Wherever a method is named below, the value is a machine-learned estimate of what it would give, not a calculation or measurement. Some random noise has been added.

The ML-r2SCAN functional places the interfacial segregation energy for the B interstitial placed at the Zn-on-Si(110) interface (remark: an idealized interface) at about -2.8 eV.
The ML-r2SCAN segregation energy per atom (most stable interface position minus a position inside the semiconductor) for W at an interstitial site sitting between the PdGe film and the Si(111) surface (remark: an idealized interface) is -1.99 eV.
Turning to a single Nb interstitial at the interface that Si(111) forms with Y5Ge3 (remark: an idealized interface), the ML-r2SCAN interface segregation energy (referenced to the dopant inside the semiconductor, negative if the best interface site attracts it) amounts to about -1.9 eV.
The short answer is that the ML-r2SCAN dopant segregation energy for a substitutional In atom at the Ge(111) face beneath a layer of YC2 (remark: an idealized interface) is -1.2 eV.
ML-r2SCAN bulk-to-interface transfer energy (dopant energy at the best interface site minus that in the semiconductor) for the Mn_i defect where PdAs2 meets Si(001) (remark: an idealized interface): about -1.33 eV.
